Surrogate-model predictions

At the surrogate HSE06 level, a complex of the Sc-on-Hf substitution and substitutional P on the Hf site at nearest-neighbour separation in m-HfO2 shows a fixed-charge binding energy (q = 0) of 0.44 eV.